Note: every value here is a machine-learned estimate of the named method's result; none was calculated or measured. Some random noise has been added.

For substitutional Sn placed at the CuAl-on-Si(111) interface (remark: an idealized interface), the best-site segregation energy (interface minus semiconductor interior) at the estimated r2SCAN level of theory is about -0.69 eV.
Method: estimated r2SCAN; property: best-site segregation energy (interface minus semiconductor interior); structure: substitutional As on the Si site at the interface of SiGe(001) with an overlayer of Ni2Si (remark: an idealized interface); value: -1.0 eV.
With estimated r2SCAN, the interfacial dopant segregation energy for an interface between La3Sn7 (relaxed from COD 1563210) and Ge(001) containing an extra Zn atom between lattice sites (remark: an idealized interface) is -1.7 eV.
Next is the amorphous Al0.6Hf0.4O1.7/SiGe(001) heterointerface hosting a single Zr interstitial (remark: an idealized interface; a learned potential made the glass), where estimated r2SCAN puts the bulk-to-interface segregation energy at -3.8 eV.
[estimated r2SCAN] The dopant segregation energy for substitutional S on the Ge site at the boundary between Ge(001) and a film of AuZn (remark: an idealized interface) is about -2.5 eV.
Q: What is the estimated r2SCAN interfacial segregation energy for the Cr interstitial placed at the ZrSi2-on-Si(110) interface (remark: an idealized interface)? A: -1.4 eV.
For a system consisting of the Ag interstitial at the interface that Ge(001) forms with Mo3Ge (A15) (remark: an idealized interface), the estimated r2SCAN best-site segregation energy (interface minus semiconductor interior) is about -2.6 eV.
